Machine-learning estimates, not calculations

Crystal	Method	Remark	Work of separation [J/m²]
Hf₃Te₂ (001) deposited on NbB₂ (0001)	estimated r2SCAN+rVV10	-	2.1
TaRu (110) deposited on Ti₂AlC (0001)	estimated r2SCAN+rVV10	-	5.1
Al (100) deposited on ScPt₃ (110)	estimated r2SCAN+rVV10	-	4.9
AlTi₄N₃ (0001) deposited on InGaN₂ (100) [wurtzite (11-20)]	estimated r2SCAN+rVV10	this method failed a lab check: work of separation	3.9